# Surrogate-model predictions for materials that may not exist (not first-principles results)

ML-r²SCAN with HSE06 band edges gives HfNi2Ga on a β-Ga2O3(100) substrate (remark: this method failed a lab check) an n-type SBH of 0.08 eV.